Calculated results with some random noise added

Within approximate HSE06, a nearest-neighbor pair of Zn on the Al site and substitutional Hf on the Al sublattice in corundum (Al2O3) is found to have a charge transition level (+2/+1) below the conduction band minimum of 7.87 eV.

Within approximate HSE06, a nearest-neighbor pair of a C_i interstitial and substitutional Ge on the Si sublattice in 4H-SiC is found to have a transition level below conduction band (-1/-2) of 0.8 eV.